Surrogate-model predictions for real and hypothetical materials:

| Compound | Symmetry | Case | Method | Median lifetime of the phonons responsible for heat conduction [ps] |
|---|---|---|---|---|
| MgSiO$_2$(CO$_3$) | P1 | temperature: 300 K | ML-DFT-r2SCAN | 4.6 |
| AlIn$_3$Rh$_3$F$_{21}$ | R$\bar{3}$ | temperature: 300 K | ML-r²SCAN+U | 10.9 |
| Cu$_2$MgAl$_2$Si$_5$ | Cm | temperature: 300 K | ML-DFT-r2SCAN | 11.3 |
| La$_4$Sc$_3$Au$_5$S$_{14}$ | P6$_3$/mmc | temperature: 300 K | ML-DFT-r2SCAN | 10.1 |
| Li3Ce3Se2S4 | P1 | at 300 K | ML-DFT-r2SCAN | 12.8 |
| Ba6Sc4In3Sb3Te21 | C2 | at 300 K | ML-r²SCAN+rVV10 | 10.1 |
| ordered Ba$_{1.5}$Sr$_{0.5}$Si | Ibam | temperature: 300 K | ML-DFT-r2SCAN | 5.6 |
| ordered SrSi$_{0.4}$Sn$_{0.6}$N$_2$ | Pna2$_1$ | temperature: 300 K | ML-DFT-r2SCAN | 6.4 |
| Li$_2$Cu$_2$WSe$_5$ | P3$_1$21 | temperature: 300 K | ML-r²SCAN+rVV10 | 22.2 |
| ZnP$_2$O$_6$ | C2/c | temperature: 300 K | ML-DFT-r2SCAN | 3.57 |
| RbBe$_2$Al$_3$O$_7$ | R$\bar{3}$m | temperature: 300 K | ML-r²SCAN+U | 8.6 |
| monoclinic NaSc3Ag2Pt3O12 | C2/c | at 300 K | ML-DFT-r2SCAN | 8.6 |
| YNi$_2$InO$_7$ | Imma | temperature: 300 K | ML-r²SCAN+U | 6.1 |
| monoclinic SmGe14Te2Os4Ru2 | Pm | at 300 K | ML-DFT-r2SCAN | 14.0 |
| Cu2GaAlBr4 | I-4 | at 300 K | ML-DFT-r2SCAN | 7.2 |
| SrH$_2$O$_2$ | P4/n | temperature: 300 K | ML-DFT-r2SCAN | 4.5 |
| K$_4$Cu$_2$Te$_2$S | C2/c | temperature: 300 K | ML-r²SCAN+rVV10 | 7.6 |
| LiGaGe$_2$Se$_6$ | Cc | temperature: 300 K | ML-DFT-r2SCAN | 16.1 |
| Be$_4$P$_2$O$_9$ | P2$_1$/c | temperature: 300 K | ML-r²SCAN+U | 21.9 |
| GeO(IO$_3$)$_2$ | Cmc2$_1$ | temperature: 300 K | ML-r²SCAN+rVV10 | 9.9 |
| Al$_4$Te$_3$ | Pnnm | temperature: 300 K | ML-r²SCAN+rVV10 | 19.1 |
| Li$_2$Ag$_4$Te$_2$Se | P$\bar{3}$m1 | temperature: 300 K | ML-DFT-r2SCAN | 2.84 |
| LuFeO$_2$F | P$\bar{4}$2m | temperature: 300 K | ML-r²SCAN+rVV10 | 6.4 |
| Dy$_2$O$_2$S | P6$_3$/mmc | temperature: 300 K | ML-DFT-r2SCAN | 22.5 |
| ZnAlRhO$_4$ | Imma | temperature: 300 K | ML-DFT-r2SCAN | 41.5 |
| Ca$_6$Be$_2$PtO$_{10}$ | Pmn2$_1$ | temperature: 300 K | ML-DFT-r2SCAN | 3.80 |
| Cr$_3$Zn(OH)$_6$Br$_2$ | R$\bar{3}$m | temperature: 300 K | ML-DFT-r2SCAN | 9.5 |
| C$_{18}$H$_{15}$Cl$_3$O$_2$ | P$\bar{4}$2m | temperature: 300 K | ML-DFT-r2SCAN | 5.8 |
| Li$_7$Ag$_8$SeBr$_7$F$_{34}$ | P2 | temperature: 300 K | ML-DFT-r2SCAN | 6.3 |
| Ba$_8$LiV$_4$Fe$_2$Ir$_2$O$_{23}$ | C2/m | temperature: 300 K | ML-r²SCAN+U | 9.1 |
| Bi$_2$MnTiO$_6$ | R3 | temperature: 300 K | ML-r²SCAN+rVV10 | 8.0 |
| ordered Ba$_{1.5}$Ca$_{0.5}$Ge | Ibam | temperature: 300 K | ML-DFT-r2SCAN | 5.5 |